Estimates from a network trained on simulations for real and hypothetical materials (not first-principles results):

ML-r2SCAN with HSE06 band edges run on film of VNi2Ga on Si(100), with segregated Ga (remark: this method failed a lab check) finished: Schottky barrier height for electrons = 0.49 eV
ML-r²SCAN run on TlV2InO8 (thallium vanadium indium oxide) [P2_1, no. 4], temp. 300 K finished: isotope-pure lattice thermal conductivity (LTC) = 2.00 W m-1 K-1
ML-r2SCAN+rVV10 run on TlDySe2 [P31m] (remark: without LO-TO splitting) finished: ω_max(Γ) = 172 cm^-1
ML-r2SCAN with hybrid band edges run on amorphous Sm0.8Mg0.2O1.4/1L-WSe2 (remark: a learned potential made the glass; this method failed a lab check; 4f levels left out) finished: conduction band offset (Sm0.8Mg0.2O1.4 relative to WSe2) = 2.60 eV